Estimates, from a fitted model

For each compound: ML-estimated band gap [electron-volts]; ML-estimated static dielectric constant
MnAsMo2O9 2.6, 9.2
Hg0.99Cd0.01S 1.8, 18.3
KAg2Sb 0.77, 15.4
Ga4Li4Ge19 0.79, 20.4
SrIn2Se2.93Te1.07 2.0, 12.1
Si0.4Ge0.6O2 6.3, 5.7
Mg0.18Mn0.82GeN2 2.8, 11.6
Zn2MoSeS0.1O6.9 4.3, 8.4
AgGdSrS3 2.6, 14.8
Sm0.2Ho1.8O3 5.4, 13.2
LiBr0.41I0.59 6.1, 14.0
K2P2Li 1.5, 10.6
Rb0.7Cs0.3AuC2 3.3, 7.4
CrHo3Te6 0.21, 20.2
Sr0.1Eu0.9BeGeSe4 2.1, 10.8
K2In2GeSe6 2.3, 9.5